Machine-learning estimates, not calculations

compound	functional	remark	work of separation [J/m²]
tetragonal AgLaOS (001) with a tetragonal strontium hydride chloride (001) overlayer	surrogate r²SCAN+rVV10	-	0.5
trigonal magnesium antimonide (101̄1) with a body-centered cubic lithium (100) overlayer	surrogate r²SCAN+rVV10	this method failed a lab check: work of separation	1
rock-salt ThGe (100) with an ε-Cu₁₅Si₄ (100) overlayer	surrogate r²SCAN+rVV10	-	2.3
cubic rubidium oxide (110) with a monoclinic Pt₅Se₄ (001) overlayer	surrogate r²SCAN+rVV10	this method failed a lab check: work of separation	1.1
orthorhombic titanium monosilicide (110) with a cubic YZn (110) overlayer	surrogate r²SCAN+rVV10	-	2.7
CuZn (110) coating on lead(II) oxide (001)	surrogate r²SCAN+rVV10	this method failed a lab check: a work of adhesion's change between two substrates	0.5
post-perovskite CaPtO₃ (110) with a tetragonal rubidium tetrafluoroaluminate (001) overlayer	surrogate r²SCAN+rVV10	-	0.2
antifluorite sodium oxide (110) with a cubic thorium dioxide (110) overlayer	surrogate r²SCAN+rVV10	-	2
tetragonal InGaAs₂ (100) [zincblende (110)] with a cation-ordered rock-salt lithium orthoniobate (110) overlayer	surrogate r²SCAN+rVV10	-	0.6
tetragonal ditantalum silicide (101) with an orthorhombic V₃B₄ (001) overlayer	surrogate r²SCAN+rVV10	-	5.2
cubic YbHg (100) with a cubic trimolybdenum silicide (100) overlayer	surrogate r²SCAN+rVV10	-	2.7
rhombohedral In₆WO₁₂ (0001) with a body-centered tetragonal protactinium (110) overlayer	surrogate r²SCAN+rVV10	this method failed a lab check: work of separation	4.2
I4/mmm SrGa4(101) on Fm-3m K2S(110)	surrogate r²SCAN+rVV10	this method failed a lab check: work of separation	0.8
P-6m2 WC(10-10) on I4/mcm TiSb2(110)	surrogate r²SCAN+rVV10	-	2.9
NaCl-type potassium iodide (100) with a cubic copper tantalum sulfide (100) overlayer	surrogate r²SCAN+rVV10	-	0.5
orthorhombic IrGe (001) with a hexagonal tungsten mononitride (101̄0) overlayer	surrogate r²SCAN+rVV10	-	1.5
Fm-3m Ir(111) on Fm-3m AgBr(100)	surrogate r²SCAN+rVV10	this method failed a lab check: work of separation	1.4
orthorhombic calcium orthostannate (010) with a rhombohedral yttrium oxyfluoride (011̄2) overlayer	surrogate r²SCAN+rVV10	-	1.3
rhombohedral Ba₃Nb₂O₈ (0001) with a cubic yttrium antimonide (100) overlayer	surrogate r²SCAN+rVV10	this method failed a lab check: work of separation	0.3
Fm-3m YPo(100) on I4/mcm CuAl2(101)	surrogate r²SCAN+rVV10	-	1.4
B1 neodymium monosulfide (100) with an AlB2-type ThNi₂ (101̄1) overlayer	surrogate r²SCAN+rVV10	-	1.6
cubic indium arsenide (110) with a cubic LaNi₂ (110) overlayer	surrogate r²SCAN+rVV10	this method failed a lab check: work of separation	2.1
I4/mmm WSi2(110) on Fddd RuGa2(001)	surrogate r²SCAN+rVV10	this method failed a lab check: work of separation	4.5
cubic AuZn (110) with a trigonal silver subfluoride (011̄1) overlayer	surrogate r²SCAN+rVV10	-	1.7